Estimates for ideal, clean interfaces

When AlInN2 (010) (Pmc21) [wurtzite (10-10)] with a NbIr3 (111) (Pm-3m) overlayer is calculated with estimated r2SCAN+rVV10 (remark: this method failed a lab check: work of separation), the work of separation per unit area is 2.8 J/m².

When Ag2SO4 (011) (Fddd) with a LaRhO3 (001) (Pnma) overlayer is calculated with estimated r2SCAN+rVV10, the work of separation per unit area is 1.46 J/m².

When Cmcm TiSi2(010) on I4/mmm La2O2Te(102) is calculated with estimated r2SCAN+rVV10 (remark: this method failed a lab check: work of separation), the work of separation per unit area is 1.17 J/m².

When SrZrO3 (110) (Pm-3m) with a Ta (110) (Im-3m) overlayer is calculated with estimated r2SCAN+rVV10 (remark: this method failed a lab check: work of separation), the work of separation per unit area is 2.26 J/m².

We ran estimated r2SCAN+rVV10 on LuPd (111) (Pm-3m) with a NbO (100) (Pm-3m) overlayer and found that its work of separation per unit area is 3.02 J/m².

When Na (100) (Im-3m) with a SrGa4 (112) (I4/mmm) overlayer is calculated with estimated r2SCAN+rVV10, the work of separation per unit area is 0.79 J/m².

We ran estimated r2SCAN+rVV10 on Cu3TaTe4 (100) (P-43m) with a Sr3SnO (100) (Pm-3m) overlayer (remark: this method failed a lab check: work of separation) and found that its work of separation per unit area is 1.21 J/m².

We ran estimated r2SCAN+rVV10 on the TiAl-terminated Ti3AlN (111)/Y (0001) interface (remark: this method has passed no lab check, and failed one on pairs that react) and found that its interface separation energy is 2.86 J/m².

We ran estimated r2SCAN+rVV10 on Ti (10-10) (P63/mmc) with a Mo5Ge3 (110) (I4/mcm) overlayer and found that its work of separation per unit area is 4.3 J/m².

We ran estimated r2SCAN+rVV10 on the CaO (001)/V (110) interface (remark: this method failed a lab check: a work of adhesion's change between two substrates) and found that its interface separation energy is 1.22 J/m².

When MgCl2 (0001) (P-3m1) with a NdHg (100) (Pm-3m) overlayer is calculated with estimated r2SCAN+rVV10 (remark: this method failed a lab check: work of separation), the work of separation per unit area is 0.26 J/m².

When Ge (111) (Fd-3m) with a Sn (101) (I41/amd) overlayer is calculated with estimated r2SCAN+rVV10 (remark: this method failed a lab check: work of separation), the work of separation per unit area is 1.54 J/m².

When MgS (100) (Fm-3m) with a MgPd (100) (Pm-3m) overlayer is calculated with estimated r2SCAN+rVV10 (remark: this method failed a lab check: work of separation), the work of separation per unit area is 1.28 J/m².

When ThCl4 (100) (I41/amd) with a Ni2Si (101) (Pnma) overlayer is calculated with estimated r2SCAN+rVV10 (remark: this method failed a lab check: work of separation), the work of separation per unit area is 0.4 J/m².

When ZnAl2O4 (111) (Fd-3m) with a BaAg5 (0001) (P6/mmm) overlayer is calculated with estimated r2SCAN+rVV10 (remark: this method failed a lab check: work of separation), the work of separation per unit area is 2.47 J/m².

When ScAlN2 (010) (Pmc21) [wurtzite (10-10)] with a Co2FeAl (110) (Fm-3m) overlayer is calculated with estimated r2SCAN+rVV10 (remark: this method failed a lab check: work of separation), the work of separation per unit area is 1.8 J/m².

We ran estimated r2SCAN+rVV10 on BaHBr (001) (P4/nmm) with a NbC (100) (Fm-3m) overlayer (remark: this method failed a lab check: work of separation) and found that its work of separation per unit area is 0.5 J/m².

When Ca (100) (Fm-3m) with a TiIr3 (111) (Pm-3m) overlayer is calculated with estimated r2SCAN+rVV10, the work of separation per unit area is 2.64 J/m².

When SiO2 (001) (I-42d) with a Fe (111) (Im-3m) overlayer is calculated with estimated r2SCAN+rVV10 (remark: this method failed a lab check: work of separation), the work of separation per unit area is 2.19 J/m².

When CaZrO3 (010) (Pnma) with a Ge (110) (Fd-3m) overlayer is calculated with estimated r2SCAN+rVV10, the work of separation per unit area is 0.99 J/m².

When P63/mmc Cd(10-10) on P6/mmm YGa2(10-11) is calculated with estimated r2SCAN+rVV10, the work of separation per unit area is 1.77 J/m².

We ran estimated r2SCAN+rVV10 on Ca2GeO4 (010) (Pnma) with a Ge2ON2 (100) (Cmc21) overlayer and found that its work of separation per unit area is 2.73 J/m².

We ran estimated r2SCAN+rVV10 on Fm-3m Ag(111) on Im-3m Nb(100) and found that its work of separation per unit area is 2.65 J/m².

When HfSiO4 (101) (I41/amd) with a FePt (001) (P4/mmm) overlayer is calculated with estimated r2SCAN+rVV10 (remark: this method failed a lab check: work of separation), the work of separation per unit area is 1.68 J/m².